Neural-network predictions for possibly hypothetical materials (not first-principles results).

C3H9AsO9 in R-3
functional: ML-r2SCAN+rVV10
electron effective mass m*: 2.3 m0

Cu3AgHf3 in Imm2, No. 44, (001)-oriented surface
functional: ML-RPBE
S adsorption energy (RPBE): -2.7 eV

ZnO/In0.0625Al0.375Ga0.5625N on GaN(0001)
functional: ML-HSE06 + spin-orbit coupling
remark: this method failed a lab check
electron barrier from the first layer into the second layer: 0.6 eV

Rb2LiLa(BO3)2 in P21/c, (001) surface, from the bulk band edges
functional: ML-HSE06 hybrid DFT
ionization potential (IP): 5.2 eV

ordered Tm2Se1.5S1.5 in Pca21, No. 29
functional: ML-r2SCAN meta-GGA
isotopically pure average lattice thermal conductivity at room temperature (r2SCAN, BTE): 2.5 W/m·K

a-In–P–Mg–O (31.8 at.% In, 5 at.% P, 1.5 at.% Mg and 61.7 at.% O)
functional: ML-r2SCAN+rVV10
remark: a learned potential made the glass
volumetric mass density: 6.2 g/cm³

YAlF6 in Fm-3m, No. 225
functional: ML-DD-r2SCANH with spin-orbit coupling
estimated band gap: 11.3 eV

a-SbTeS (atomic ratio Sb:Te:S = 4:80:16)
functional: ML-r2SCAN+rVV10
remark: a learned potential made the glass
modulus of elasticity: 19 GPa

CuHfNS in R-3m, No. 166
functional: ML-r2SCAN meta-GGA
electron effective mass m*: 0.8 m0

Zr2Rh2Sn in P4/mbm, No. 127, (110)-oriented surface
functional: ML-RPBE
H adsorption energy (RPBE): -0.6 eV

La12RhNi6 in R-3
functional: ML-r2SCAN meta-GGA
bulk modulus B0: 38 GPa

Ag (100)/1L ZrSe2
functional: ML-r2SCAN+rVV10
unrelaxed W_sep: 0.9 J/m^2